ML-r2SCAN predicts that TiRh4Al5 (space group P4/mmm) has a bulk elastic modulus of 185 GPa.

ML-r2SCAN gives Tl₄O(CO₃) (space group P2₁, No. 4) a mean linear CTE at 300 K of 20.5 ppm/°C.

an ML model of the study of a defect (r2SCAN, against HSE06's band edges) predicts that interstitial Ag in GeSi₃ (space group P4̄m2, No. 115) (remark: further charges may be stable) has a defect formation energy at mid-gap under the most favorable growth conditions of 2.30 eV.

ML-r2SCAN+rVV10 predicts that Ni(001)/berlinite-structured GaPO₄(011̄2) (remark: this method failed a lab check) has an interfacial cleavage energy of 1.28 J m-2.

ML-r2SCAN with HSE06 band edges gives Al on Mg's site in CaMg2Be2O7 (space group Imm2) (remark: further charges may be stable) an ε(+1/0) − Ev of 3.69 eV.

ML-r2SCAN+rVV10 gives bilayer PbBi2Te4 (remark: this method failed a lab check) a reversible work of separation per unit interface area of 0.307 J m-2.

an ML model of the study of adsorption in HSE06+D4 (starting from r2SCAN+rVV10's structures) predicts that a (100) slab of Ca₃PbS₄ (space group I4̄3m, No. 217) has an E_ads(H) from HSE06+D4 of 1.41 eV.

ML-HSE06 gives a-Si₀.₅₅Al₀.₄₅O₀.₉₆N₀.₅₄ (remark: a learned potential made the glass) a predicted E_gap (incl. tail states) of 4.45 eV.

ML-HSE06 gives CsAgIn₂Te₄ (space group P3₁21, No. 152) a predicted band gap of 1.48 eV.

ML-HSE06 with spin–orbit coupling predicts that the In₀.₃₇₅Al₀.₀₆₂₅Ga₀.₅₆₂₅P–ZnCdS (Zn content 37.5%) heterointerface, pseudomorphic on GaAs(110) (remark: this method failed a lab check) has a valence band step from Zn₀.₃₇₅Cd₀.₆₂₅S to In₀.₃₇₅Al₀.₀₆₂₅Ga₀.₅₆₂₅P of 0.99 eV.

ML-HSE06 predicts that Rb₆In₁₇CoMo₄SeO₄₅ (space group P1̄, No. 2) has a predicted band gap of 3.01 eV.

an ML model of a dielectric-dependent hybrid with spin–orbit coupling predicts that β-In0.25Ga1.75O3/β-AlGaO3 on β-Al0.25Ga1.75O3(001) (remark: this method failed a lab check) has a valence band step from β-AlGaO₃ to β-In₀.₂₅Ga₁.₇₅O₃ of 0.13 eV.

ML-r2SCAN+rVV10 predicts that a-Al₂O₃–HfO₂–SiO₂–La₂O₃ (33.6 mol% Al₂O₃, 34.3 mol% HfO₂, 22.9 mol% SiO₂, 9.3 mol% La₂O₃) (remark: a learned potential made the glass) has a dens. of 5.20 g cm⁻³.

ML-HSE06 predicts that a (111̄) slab of RbHBrF (space group Cm, No. 8) (from the bulk band edges) has an ionization potential (IP) of 7.03 eV.

ML-r2SCAN+rVV10 gives Rb₃Rh₂Br₉ (space group P6₃/mmc, No. 194) a predicted band gap of 1.46 eV.

ML-RPBE predicts that the (103) surface of CsCo4Ge3 (space group P4/mmm) has a ΔE_CO* (RPBE) of -1.63 eV.

ML-r2SCAN predicts that Ag2AlGaS4 (space group P-1) has a predicted band gap of 2.02 eV.

ML-r2SCAN with HSE06 band edges predicts that the Y vacancy in Y₃TlO₆ (space group R3̄, No. 148) (remark: further charges may be stable) has an ε(+1/0) − Ev of 1.18 eV.

ML-HSE06 with spin–orbit coupling gives Al0.5Ga0.5P0.8125Sb0.1875/GaAs0.375P0.625 on GaAs(110) (remark: this method failed a lab check) a valence band step from GaAs₀.₃₇₅P₀.₆₂₅ to Al₀.₅Ga₀.₅P₀.₈₁₂₅Sb₀.₁₈₇₅ of -0.06 eV.

ML-r2SCAN gives the Y–Al exchange defect in YAl₃ (space group R3̄m, No. 166) (charge: 0) a formation energy of a close antisite pair of 2.67 eV.

ML-r2SCAN+rVV10 gives the (110) surface of InSe (space group I4/mcm) a surface formation energy of 0.34 J m-2.

ML-r2SCAN+rVV10 gives Ni₂ZnAs₂ (space group Pnnm, No. 58) a predicted band gap of 0.00 eV.

ML-r2SCAN gives Sc2CoNiRuSi (space group P21/m) a Drude plasma energy ħΩ_p of 2.41 eV.

ML-r2SCAN+rVV10 gives a-B₆₉Si₃₁ (density 2.350 g/cm³) (remark: a learned potential made the glass) a Young's modulus E of 199 GPa.